# Surrogate-model predictions for materials that may not exist (not calculations)

We ran ML-r2SCAN+rVV10 on melt-quenched amorphous HfO2-P2O5 (molar ratio 83:17) (remark: a learned potential made the glass) and found that its dens. is 7.0 g/cm3.